# Learned estimates of DFT results for possibly hypothetical materials (not first-principles results)

## perovskite CaSnO3(001) on a tetragonal CdZnTe2(112) [zincblende (110)] substrate
ML-r²SCAN+rVV10 with HSE06 band edges results
CBO (CaSnO3 − CdZnTe2): -0.07 eV

## rhombohedral KYS2(10-11) on a SiO2(001) (P4_12_12) substrate
ML-r²SCAN+rVV10 with HSE06 band edges results
CBO (KYS2 − SiO2): -1.44 eV

## orthorhombic Rh2O3(100) on a cubic GaP(110) substrate
ML-r²SCAN+rVV10 with HSE06 band edges results
CBO (Rh2O3 − GaP): -0.08 eV

## Pnma GeSe(100) on R3m CsGeI3(11-20)
ML-r²SCAN+rVV10 with HSE06 band edges results
CBO (GeSe − CsGeI3): 0.75 eV